These notes report only estimates from a machine-learned model of what the named methods would give, not calculations or measurements. Some random noise has been added.

If you need the pair binding energy (neutral defects, energy cost of separating the pair) for interstitial Ni next to interstitial Ru in bixbyite In2O3 (Ia-3), surrogate hybrid DFT (HSE06) gives about 0.0 eV.
In this work, the Eb (positive = bound) for neutral defects for the Ru_Zn–Cr_i pair in zinc blende ZnS (F-43m, No. 216) at the surrogate hybrid DFT (HSE06) level is 2.87 eV.
[surrogate hybrid DFT (HSE06)] The pairing energy for neutral pair from neutral constituents (positive = bound) for the Hf–Cd complex (Hf(i)–Cd(Ge)) in tetragonal germanium(IV) oxide is 5.6 eV.
We consider a sulfur interstitial defect paired with a zirconium substitutional on zinc in ZnGaInO4 (P2/m, ordered alloy), for which the surrogate hybrid DFT (HSE06) binding energy (neutral defects, positive = bound) is 3.0 eV.
What does surrogate hybrid DFT (HSE06) give for the pair binding energy (positive if bound) for neutral defects of a vacancy of O next to Bi on O's site in α-quartz SiO2 (P3221)? 2.86 eV.
Next is Bi on O's site next to Fe on Ti's site in tetragonal SrTiO3 (I4/mcm), where surrogate hybrid DFT (HSE06) puts the association energy (neutral defects, isolated defects minus complex) at 2.41 eV.
The surrogate hybrid DFT (HSE06) value of the Eb for neutral pair from neutral constituents (positive means attraction) for a V_S-Sr_Mo pair in 2H-MoS2 (P63/mmc, no. 194) is 3.3 eV.
We report the surrogate hybrid DFT (HSE06) E_bind (positive means attraction) for neutral defects for a vacancy of O next to Mo on La's site in hexagonal La2O3 (P-3m1) as about 0.2 eV.
Note on the complex formed by W incorporated on the Zn sublattice and interstitial O in zinc-blende ZnSe (F-43m): binding energy (positive if they attract) (between neutral defects) with surrogate hybrid DFT (HSE06) is about 4.5 eV.
Question: For the magnesium–hydrogen complex (Mg_Sn–H_O) in rutile O₂Sn, what is the pairing energy (energy cost of separating the pair) for neutral defects in surrogate hybrid DFT (HSE06)? Answer: about 0.93 eV.
System: a titanium–phosphorus defect pair (Ti(i)–P(Te)) in zinc-blende ZnTe; functional: surrogate hybrid DFT (HSE06); E_bind (neutral defects, positive means attraction): 2.5 eV.
